Crystal  Symmetry  System  Method  E_vac − E_VBM [eV]
Rb2GeSe4 (110)  C2/m  from the bulk band edges  ML-DFT-HSE06  4.92